Estimated by a model fitted to DFT

ML-r2SCAN+rVV10 gives the Mo₂N (001)/Fe (110) interface (remark: this method has passed no lab check, and failed one on pairs that react) an ideal work of separation of 3.96 J/m^2.
ML-r2SCAN+rVV10 gives NdPt₂ (100) [Fd3̄m] on a WS₂ (0001) [P6₃/mmc] substrate (remark: this method failed a lab check: work of separation) an ideal work of separation of 1.05 J/m^2.
ML-r2SCAN+rVV10 gives Ca(001) on MgWO4(010) (wolframite structure) (remark: this method failed a lab check: a work of adhesion's change between two substrates) an ideal work of separation of 1.41 J/m^2.
ML-r2SCAN+rVV10 gives the TiAl-ended Ti₃AlN (001)/W (110) interface (remark: this method has passed no lab check, and failed one on pairs that react) an ideal work of separation of 4.19 J/m^2.
ML-r2SCAN+rVV10 gives WO₃ (001) [P4/nmm] on a Na₃AgO₂ (001) [Ibam] substrate an ideal work of separation of 0.65 J/m^2.
ML-r2SCAN+rVV10 predicts that CuI (110) [F4̄3m] on a PbTe (100) [Fm3̄m] substrate has an ideal work of separation of 0.23 J/m^2.
ML-r2SCAN+rVV10 predicts that Ta (100) [Im3̄m] on a MoO₂ (101) [P4₂/mnm] substrate has an ideal work of separation of 3.88 J/m^2.
ML-r2SCAN+rVV10 predicts that GaP (111)B [F4̄3m] on a Bi₂Te₂Se (0001) [R3̄m] substrate has an ideal work of separation of 0.42 J/m^2.
ML-r2SCAN+rVV10 predicts that Ca (111) [Fm3̄m] on a Ni₃Ge (111) [Pm3̄m] substrate has an ideal work of separation of 2.57 J/m^2.
ML-r2SCAN+rVV10 predicts that TaMoN (001) [P4/nmm] on a Nb₂GaC (0001) [P6₃/mmc] substrate has an ideal work of separation of 3.21 J/m^2.
ML-r2SCAN+rVV10 gives Al3Sc(111) on ThO2(110) (fluorite structure) (remark: this method failed a lab check: a work of adhesion's change between two substrates) an ideal work of separation of 0.97 J/m^2.
ML-r2SCAN+rVV10 predicts that Ta₂N (112̄1̄) [P3̄1m] on a PtSi (011) [Pnma] substrate has an ideal work of separation of 3.35 J/m^2.
ML-r2SCAN+rVV10 gives Zr₃Te (100) [I4̄] on a ThOTe (001) [P4/nmm] substrate (remark: this method failed a lab check: work of separation) an ideal work of separation of 1.2 J/m^2.
ML-r2SCAN+rVV10 gives C (0001) [P6₃/mmc] on a SrO (100) [Fm3̄m] substrate (remark: this method failed a lab check: work of separation) an ideal work of separation of 0.37 J/m^2.
ML-r2SCAN+rVV10 predicts that P63/mmc BaAgSb(11-20) on R-3m Sr2NI(10-14) has an ideal work of separation of 0.68 J/m^2.
ML-r2SCAN+rVV10 gives LaS (100) [Fm3̄m] on a SrN₆ (011) [Fddd] substrate (remark: this method failed a lab check: work of separation) an ideal work of separation of 0.83 J/m^2.
ML-r2SCAN+rVV10 predicts that Im-3m Cr(110) on Pm-3m MgPd(110) has an ideal work of separation of 3.03 J/m^2.
ML-r2SCAN+rVV10 predicts that CoAl (100) [Pm3̄m] on a Cu₃Sn (001) [Pmmn] substrate has an ideal work of separation of 4.06 J/m^2.
ML-r2SCAN+rVV10 gives the RhSi (001)/Sc (0001) interface (remark: this method has passed no lab check, and failed one on pairs that react) an ideal work of separation of 3.75 J/m^2.
ML-r2SCAN+rVV10 predicts that Cu₂MgSiSe₄ (010) [Pmn2₁] on a MgI₂ (011̄1) [P3̄m1] substrate has an ideal work of separation of 0.27 J/m^2.
ML-r2SCAN+rVV10 gives YRh₂ (100) [Fd3̄m] on a LaGa₂ (101̄2) [P6/mmm] substrate an ideal work of separation of 2.74 J/m^2.
ML-r2SCAN+rVV10 gives Pnma Co2Si(101) on Fm-3m Cu(111) an ideal work of separation of 3.71 J/m^2.
ML-r2SCAN+rVV10 gives In (001) [I4/mmm] on a V₂AlC (0001) [P6₃/mmc] substrate an ideal work of separation of 3.03 J/m^2.
ML-r2SCAN+rVV10 predicts that Co (0001) [P6₃/mmc] on a WC (101̄0) [P6̄m2] substrate has an ideal work of separation of 4.95 J/m^2.
ML-r2SCAN+rVV10 predicts that MoSi₂ (110) [I4/mmm] on a PdSb₂ (111) [Pa3̄] substrate has an ideal work of separation of 2.86 J/m^2.
ML-r2SCAN+rVV10 predicts that Nd₂O₂Se (011̄1) [P3̄m1] on a BaMg₂Bi₂ (101̄1) [P3̄m1] substrate has an ideal work of separation of 0.64 J/m^2.
ML-r2SCAN+rVV10 gives GeO₂ (100) [P4₂/mnm] on a FeSe₂ (010) [Pnnm] substrate an ideal work of separation of 0.25 J/m^2.
ML-r2SCAN+rVV10 gives PtTe (0001) [R3̄m] on a KDyS₂ (0001) [R3̄m] substrate (remark: this method failed a lab check: work of separation) an ideal work of separation of 0.35 J/m^2.
ML-r2SCAN+rVV10 predicts that P63/mmc Cd(10-10) on C2/m Al2O3(100) (remark: this method failed a lab check: work of separation) has an ideal work of separation of 0.44 J/m^2.
ML-r2SCAN+rVV10 predicts that Nb₅Se₄ (110) [I4/m] on a PdTe (101̄0) [P6₃/mmc] substrate has an ideal work of separation of 0.77 J/m^2.
ML-r2SCAN+rVV10 gives the ε-TaN-structured TaN (101̄1)/Ni (001) interface (remark: this method has passed no lab check, and failed one on pairs that react) an ideal work of separation of 3.81 J/m^2.
ML-r2SCAN+rVV10 predicts that the KCl (110)/Ir (001) interface (remark: this method failed a lab check: a work of adhesion's change between two substrates) has an ideal work of separation of 0.65 J/m^2.